Within ML-r2SCAN on a learned potential's paths, Fe migration by the vacancy mechanism in Fe3Sn4 (space group P4/mnc) (path: the easiest) is found to have a migration energy barrier of 1.27 eV. ScAuAl (space group Pnma) was studied in ML-r2SCAN, where its room-temperature resistivity equals 38.1 micro-ohm cm. Within ML-r2SCAN, LaScMoO6 (space group C2/c) is found to have an incompressibility of 130 GPa. Within ML-r2SCAN+rVV10 with HSE06 band edges, monolayer ZrS3 on Nb(110) (remark: this method failed a lab check) is found to have an electron Schottky barrier of -0.04 eV. The (100) surface of AgZn5Te8 (space group F-43m) was studied in ML-r2SCAN, where its γ_surf equals 0.24 J/m^2. Within ML-r2SCAN, LiAgO (space group I4/mmm) (T/K = 300) is found to have a κ_lat without phonon-isotope scattering of 5.5 W m⁻¹ K⁻¹. Cs2Hg (space group P42/mnm) was studied in ML-r2SCAN, where its modulus of elasticity in shear equals 3.60 GPa. Within ML-r2SCAN with HSE06 band edges, the interface between BeCu and 4H-SiC(0001) (remark: this method failed a lab check) is found to have an electron Schottky barrier of 1.38 eV. A neutral vacant Mn site in Mn2VAs3O11 (space group P-1) (Mn-rich growth conditions) was studied in ML-r2SCAN, where its defect formation energy equals 4.37 eV. Within ML-r2SCAN with HSE06's shift, amorphous Hf60Al40 oxynitride with 18% N (remark: a learned potential made the glass; this method failed a lab check) is found to have a predicted Eg (Tauc) of 4.27 eV. Within ML-r2SCAN, Ca2Pd3PtSi4 (space group P-4m2) is found to have an incompressibility of 121 GPa. Within ML-r2SCAN with HSE06 band edges, a B atom occupying a Si lattice site in Ag2ZnSiSe4 (space group Pmn21) (remark: further charges may be stable) is found to have a transition level ε(0/-1) measured from the VBM of 0.20 eV. Within ML-r2SCAN, amorphous Si57N24H12O7 (ρ = 2.185 g/cm³) (remark: a learned potential made the glass) is found to have an εs of 10.0. A dilute solid solution of phosphorus in hafnium (space group P6/mmm) was studied in ML-r2SCAN, where its dissolution energy from the elemental solute equals -0.86 eV. Rb3ZnTeAuS2 (space group R-3c) was studied in ML-r2SCAN+rVV10, where its hole mass equals 1.50 m_0. copper germanate (space group R-3) was studied in ML-r2SCANh, where its electronic contribution to the dielectric constant equals 2.96. amorphous As60Ta40 oxynitride with 16% N was studied in ML-HSE06 (remark: a learned potential made the glass), where its predicted gap with tail states equals 3.50 eV. Within ML-r2SCAN, Ca2Ag14SnAu6 (space group Cm) is found to have a plasma energy of 4.69 eV. Within ML-r2SCAN+rVV10, lithium peroxide (space group P63/mmc) is found to have an incompressibility of 88 GPa. A dilute Cr solute in In (space group I4/mmm) was studied in ML-r2SCAN, where its dissolution energy from the elemental solute equals 0.83 eV. Within ML-r2SCAN+rVV10 with HSE06 band edges, cubic KHgF3(100) deposited on zinc-blende AlSb(100) is found to have an Ev(KHgF3) - Ev(AlSb) of -1.91 eV. amorphous Zr27Sn39Te20Se14 was studied in ML-r2SCAN+rVV10 (remark: a learned potential made the glass), where its formation energy equals -0.40 eV per atom. Within ML-r2SCAN, Pt15Ir2Pd(11-20) surface (space group P-62m) is found to have a γ_surf of 1.88 J/m^2. Within ML-r2SCAN+rVV10, a neutral vacant Te site in ScAsTe3 (space group P21/m) (Te-rich growth conditions) is found to have a defect formation energy of 1.33 eV. rhombohedral MnTiO3(0001) deposited on monoclinic HfSe3(001) was studied in ML-r2SCAN+rVV10 with HSE06 band edges, where its Ev(MnTiO3) - Ev(HfSe3) equals -0.18 eV. Within ML-r2SCAN, Sn2IrC2 (space group P-3m1) is found to have a predicted band-gap energy of 0.00 eV. Within ML-r2SCAN, La4Ni2Ir (space group I-42d) is found to have a plasma energy of 1.96 eV. NbCrNi6 (space group Pmm2) was studied in ML-r2SCAN, where its incompressibility equals 210 GPa. In0.125Al0.3125Ga0.5625N/Zn0.625Mg0.375O, pseudomorphic on InN(0001) was studied in ML-HSE06 + SOC (remark: this method failed a lab check), where its Ec(Mg0.375Zn0.625O) - Ec(In0.125Al0.3125Ga0.5625N) equals 0.22 eV. Ti2Nb4AlInS12(0001) surface (space group P63/mcm) was studied in ML-r2SCAN, where its workfunction equals 4.81 eV. Within ML-r2SCAN with HSE06's shift, amorphous HfO2-Ta2O5-SiO2 (20.2 mol% SiO2 and 12.4 mol% Ta2O5, balance HfO2) (remark: a learned potential made the glass; this method failed a lab check) is found to have a predicted Eg (Tauc) of 5.09 eV. Within ML-HSE06, a Te-on-Al antisite defect in silver aluminum telluride (space group I-42d) (remark: further charges may be stable) is found to have a transition level ε(0/-1) measured from the VBM of 0.96 eV.